Tl3V3NiHg3O14 [P2_12_12_1, orthorhombic] was studied in ML-r2SCAN, where its bulk modulus equals 43 GPa.
Within an ML model of a learned potential, melt-quenched amorphous Se44Te35Ga16Sb5 is found to have a density of 5.1 g/cm³.
Within ML-r2SCAN, a single Ra ↔ Cu site swap in RaCuP2O7 [P2_1/c, monoclinic] (charge: 0) is found to have an energy to exchange two nearby atoms of 3.2 eV.
melt-quenched amorphous Te51Se35Si14 was studied in ML-r2SCAN with HSE06's shift (remark: a learned potential made the glass; this method failed a lab check), where its predicted Tauc gap equals 0.8 eV.